compound  space group  theory  formation energy [eV/atom]
rhombohedral C8FeRa4S3  #166  ML-r2SCAN+rVV10  -0.63
SrTe2O5  C2/m  ML-DFT-r2SCAN  -1.71
Ac3CoMn2O9  P-3m1  ML-r2SCAN+U  -2.90
monoclinic Ga2ScTi  #11  ML-DFT-r2SCAN  -0.59
V3CuW2O10  C2/c  ML-DFT-HSE06  -2.16
tetragonal Ag4Ba2Cu3Ga  #115  ML-DFT-r2SCAN  -0.07
rhombohedral As8Co6Mn7Ni2Ta  #160  ML-DFT-r2SCAN  -0.36
tetragonal Li2S2Zn  #119  ML-r2SCAN+rVV10  -1.26
monoclinic Bi2F3Sc6Te  #12  ML-r2SCAN+rVV10  -1.83
monoclinic Lu2O5Ru  #14  ML-DFT-r2SCAN  -2.81
LaCo2Ge4  I4/mmm  ML-DFT-PBEsol  -0.45
tetragonal Cr3KNi4Sb2  #129  ML-r2SCAN+rVV10  -0.10
tetragonal In3ScSe6  #115  ML-r2SCAN+rVV10  -0.95
monoclinic Al5Ni2Ti4  #10  ML-DFT-PBEsol  -0.45
monoclinic GaLiSi2Te4  #8  ML-DFT-r2SCAN  -0.32
rhombohedral AgCaCu2Mg4  #166  ML-DFT-r2SCAN  -0.06